# Machine-learning estimates for real and hypothetical materials (not calculations)

KNdS₂O₈ (No. 2) by ML-HSE06 (remark: 4f levels left out) -> predicted band gap 7.65 eV
double perovskite Ca₃TeO₆ by ML-DD-RSH-CAM with spin-orbit coupling -> predicted band gap 7.44 eV
Ga₇CdZn₃Si₇Te₁₁As₇ (No. 1) by ML-DD-r²SCANH with spin-orbit coupling -> predicted band gap 1.45 eV
Rb₂PoI₆ (No. 87) by ML-G0W0 with spin-orbit coupling -> predicted band gap 2.50 eV
NbSn₈Bi₇Te₂₀ (No. 8) by ML-HSE06 -> predicted band gap 0.22 eV
NiCu₂K₆P₆O₂₁ (No. 62) by ML-HSE06 -> predicted band gap 3.80 eV
HfZrP₄W₂O₂₀ (No. 156) by ML-HSE06 -> predicted band gap 3.93 eV
CrCsGeS₃ (No. 11) by ML-HSE06 -> predicted band gap 1.59 eV
In₄Si₃Mo₆O₁₇ (No. 5) by ML-HSE06 -> predicted band gap 1.62 eV
TlBa2BiS5 (Cmc21) by ML-HSE06 -> predicted band gap 1.43 eV
Ba₃Ge₂As₄ (No. 15) by ML-HSE06 -> predicted band gap 1.12 eV
Sc₂Ca₃GeS₄ (No. 12) by ML-HSE06 -> predicted band gap 0.05 eV
TaTi₃FeO₁₀ (No. 43) by ML-HSE06 -> predicted band gap 3.56 eV
C28H26Cl6Si4Pt (P-1) by ML-HSE06 -> predicted band gap 3.29 eV
LuBO₃ (No. 144) by ML-DD-r²SCANH with spin-orbit coupling -> predicted band gap 8.64 eV
AgCrAl₅SbS₁₁ (No. 111) by ML-GW (G0W0@r²SCAN) -> predicted band gap 1.32 eV
Nb₂NiN₄ (No. 71) by ML-HSE06 -> predicted band gap 0.37 eV
ZnGe₂B₁₂ (No. 62) by ML-HSE06 -> predicted band gap 2.32 eV
W₇Bi₂Fe₈Sc₈O₄₈ (No. 149) by ML-HSE06 -> predicted band gap 3.04 eV
Cu₅Si₂S (No. 11) by ML-HSE06 -> predicted band gap 0.00 eV
AlInNi4P2O12 (P4/nmm) by ML-HSE06 -> predicted band gap 4.01 eV
Cu₂N₃O₆ (No. 2) by ML-HSE06 -> predicted band gap 2.71 eV
RuNi₁₄CuZn₇Ta₇ (No. 225) by ML-HSE06 -> predicted band gap 0.00 eV
HgNO₂ (No. 14) by ML-HSE06 -> predicted band gap 3.21 eV
BaGaSnH (P3m1) by ML-HSE06 -> predicted band gap 0.79 eV
MnSrTeO₅ (No. 2) by ML-HSE06 -> predicted band gap 2.59 eV
GaMg₃Ca₂P₂ (No. 139) by ML-GW (G0W0@HSE06) -> predicted band gap 0.21 eV
Y₂CeCs₃S₆ (No. 12) by ML-HSE06 -> predicted band gap 2.68 eV
SnAlRbO₄ (No. 12) by ML-HSE06 -> predicted band gap 4.59 eV
MoNaRbO₄ (No. 2) by ML-DD-r²SCANH with spin-orbit coupling -> predicted band gap 8.44 eV
W₂GdLiO₈ (No. 13) by ML-PBE0 -> predicted band gap 6.02 eV
Bi₂InNaCs₂ (No. 72) by ML-HSEsol -> predicted band gap 0.75 eV